crystal & symmetry & method & shear modulus [GPa] \\
\hline
Na5BrCl4 & R-3m & ML-r2SCAN+rVV10 & 17.3 \\
Pb$_{2}$Se$_{3}$ & C2/m & ML-r2SCAN+rVV10 & 12.9 \\